Within ML-r2SCAN, quasi-harmonic to first order, O42WZn2Zr19 (Pm) is found to have a r²SCAN orientation-averaged coefficient of linear thermal expansion at 300 K of 8 ppm/K.

MgS2Sr (R-3m) was studied in ML-r2SCAN+rVV10, where its m_e* equals 0.5 m_e.

AuBaSe3Y (C2/m) was studied in ML-r2SCAN+rVV10, where its shear modulus of elasticity equals 24 GPa.

Fm-3m PbS(100) on Fm-3m LaSe(100) was studied in ML-r2SCAN+rVV10 (remark: this method failed a lab check), where its interfacial work of separation equals 1.1 J/m^2.

Ag2Ni7 (C2/m) was studied in ML-GGA-PBEsol, where its bulk modulus equals 186 GPa.

the AgAsO6W (010) surface (P212121) was studied in ML-r²SCAN, where its E_vac − E_VBM equals 7.2 eV.

Within ML-r2SCAN+rVV10, the BrTl2 (0001) surface (P63/mmc) is found to have a surface energy of 0.3 J/m^2.

HgO3W (P-1) was studied in ML-r²SCAN, where its bulk modulus equals 41 GPa.